{"formula": "In0.8125Ga0.1875As0.5625P0.4375/In0.5625Al0.4375As0.6875Sb0.3125 on InP(001)", "xc": "ML-HSE06+SOC", "predicted band gap Eg of In₀.₅₆₂₅Al₀.₄₃₇₅As₀.₆₈₇₅Sb₀.₃₁₂₅ [eV]": 0.9}